stannite Cu2HgSnS4, Dy at the Sn position by ML-r2SCAN with HSE06 band edges (remark: further charges may be stable; 4f levels left out) => transition level ε(0/+) measured from the VBM 0.06 eV
SrZn3Se4 [P-43m], Zn on the Se site (Zn_Se) by ML-DD-RSH-CAM (remark: further charges may be stable) => transition level ε(0/+) measured from the VBM 2.19 eV
MgIn2SnAs4 [I-42m], Sb on the Sn site (Sb_Sn) by ML-HSE06 hybrid DFT (remark: further charges may be stable) => transition level ε(0/+) measured from the VBM 0.92 eV
GeSi2As3 [C2/m], Se on As's site by ML-DD-RSH-CAM (remark: further charges may be stable) => transition level ε(0/+) measured from the VBM 1.22 eV
PtS2 [R-3m], Cl on the S site (Cl_S) by ML-DD-RSH-CAM (remark: further charges may be stable) => transition level ε(0/+) measured from the VBM 1.22 eV
CdFe2Te4 [I-4], Sm on the Cd site (Sm_Cd) by ML-r2SCAN+rVV10 with HSE06 band edges (remark: further charges may be stable; 4f levels left out) => transition level ε(0/+) measured from the VBM 1.12 eV
MgCd3S4 [P-4m2], missing S atom (v_S) by ML-HSE06 hybrid DFT (remark: further charges may be stable) => transition level ε(0/+) measured from the VBM 1.49 eV
Ag3Cu3P2S8 [P1], Cl on S's site by ML-r2SCAN with HSE06 band edges (remark: further charges may be stable) => transition level ε(0/+) measured from the VBM 1.01 eV